These calculated values have been blurred a little, so none is exact

formula	symmetry	case	method	remark	result
α-Al2O3	-	complex of N on the O sublattice and the N-on-O substitution at nearest-neighbour separation	approximate HSE06	the host may rearrange around N_O–N_O(+3)	binding energy (positive if they attract) (N_O(+1) + N_O(+2) → N_O–N_O(+3)) 2.4 eV
Ge-I	-	As on Ge's site next to In on Ge's site	approximate HSE06	-	energy lowering upon pairing, As_Ge(+1) + In_Ge(-1) → As_Ge–In_Ge(0) 0.67 eV
rutile SnO2	-	nearest-neighbour configuration of Sb at a site normally held by Sn and Zn on the Sn sublattice	approximate HSE06	-	binding energy of the pair in charge state -1 1.25 eV
β-Si3N4	-	Hf on the Si sublattice with C substituting for Si as its nearest neighbour	approximate HSE06	-	association energy for C_Si(-2) + Hf_Si(0) → C_Si–Hf_Si(-2) 2.27 eV
4H-SiC	P63mc	extra, interstitial nitrogen atom next to an oxygen atom at an interstitial site	approximate HSE06	N_i–O_i can rearrange into a lower defect; N_i can rearrange into a lower defect	binding energy for all-neutral constituents 1.15 eV
polar orthorhombic HfO2	-	magnesium at a hafnium site paired with substitutional magnesium on the hafnium sublattice	approximate HSE06	the host may rearrange around Mg_Hf–Mg_Hf(0); the host may rearrange around Mg_Hf(0)	charge-conserving binding energy for Mg_Hf(0) + Mg_Hf(0) → Mg_Hf–Mg_Hf(0) 1.81 eV
diamond cubic Si	Fd-3m	Al_Si-Pt_Si complex	approximate HSE06	-	charge-conserving binding energy for Al_Si(-1) + Pt_Si(0) → Al_Si–Pt_Si(-1) 0.63 eV
wurtzite AlN	P63mc	Li substituting for Al paired with a V_N vacancy	approximate HSE06	-	energy gain upon Li_Al(-2) + v_N(0) → Li_Al–v_N(-2) 1 eV